Estimates, from a fitted model

For each compound: ML-estimated E_g [eV]; ML-estimated melting point [K]; ML-estimated static dielectric constant
RbPb$_{2}$Cl$_{5}$: 4.35, 745, 24
OsSeS: 1.53, 1803, 19
Na$_{0.53}$K$_{0.47}$PAg$_{2}$S$_{4}$: 2.87, 965, 9
CsDyHgSe$_{3}$: 2.46, 1269, 14
Cu$_{2}$I$_{2}$S$_{2}$Sr$_{2}$Zn (I4/mmm): 2.50, 1164, 11
Y$_{2}$Mo$_{3}$S$_{12}$: 1.78, 1141, 11
Cs4SrBr6 (P4/mnc): 6.34, 958, 6.0
Cs$_{3}$Ca$_{2}$Sn$_{5}$: 0.73, 1011, 16
In2S0.28Te2.72: 1.07, 970, 15
Sr$_{2}$MgTa$_{2}$CrO$_{11}$: 2.66, 1695, 17
La$_{2}$S$_{0.95}$Te$_{0.05}$O$_{2}$: 4.20, 2254, 16
La$_{2.4}$Gd$_{1.6}$TiSe$_{4}$O$_{4}$: 0.49, 1803, 29
Ca$_{2}$MgO$_{3}$: 6.83, 2502, 12
Sm$_{4}$S$_{3}$O$_{4}$: 2.61, 1879, 17
GaIn2ErS6: 2.21, 1298, 15
Zn0.9Cd0.1S: 3.39, 1731, 8
Cs$_{0.7048}$Rb$_{0.1762}$Ga$_{5.544}$Te$_{7.575}$: 1.31, 1029, 11
Zr$_{0.98}$Hf$_{0.02}$S$_{0.78}$Se$_{1.22}$: 1.34, 1548, 37
AgCuGa$_{1.96}$In$_{0.04}$Se$_{4}$ (I-4): 1.64, 1177, 10
MgGa$_{2}$Te$_{0.4}$Se$_{3.6}$: 2.67, 1239, 9
Zn$_{1.8}$Ba$_{0.2}$Mo$_{3}$O$_{8}$: 1.68, 1570, 13
PrGeNO$_{2}$: 3.58, 1762, 15
Fe(NCCl)$_{2}$: 3.62, 588, 5.0
Ba$_{3}$CaTiTe$_{6}$: 0.64, 1422, 16